Surrogate-model predictions

## R-3m KErTe2(10-14) on Pnma Ca3SiO(100)
ML-predicted r²SCAN+rVV10 results
work of separation: 0.8 J m-2

## Pm-3m ScPt3(100) on P-6m2 WC(10-10)
ML-predicted r²SCAN+rVV10 results
work of separation: 5 J m-2

## K (110) deposited on MoC (11-20)
ML-predicted r²SCAN+rVV10 results
work of separation: 1.1 J m-2

## Nb(110) on In2O3(01−12) (corundum structure)
ML-predicted r²SCAN+rVV10 results
remark: this method failed a lab check: a work of adhesion's change between two substrates
work of separation: 3.4 J m-2

## I4/mmm Pt2Si(101) on Pm-3m ZrRu(111)
ML-predicted r²SCAN+rVV10 results
work of separation: 3.6 J m-2

## Ta$_2$AlC (0001) deposited on CdTe (111)B
ML-predicted r²SCAN+rVV10 results
remark: this method failed a lab check: work of separation
work of separation: 2.6 J m-2

## Co$_2$Al$_9$ (101) deposited on Tc (0001)
ML-predicted r²SCAN+rVV10 results
work of separation: 4 J m-2

## CoPt (101) deposited on SrMg$_2$Sb$_2$ (10-11)
ML-predicted r²SCAN+rVV10 results
remark: this method failed a lab check: work of separation
work of separation: 1.6 J m-2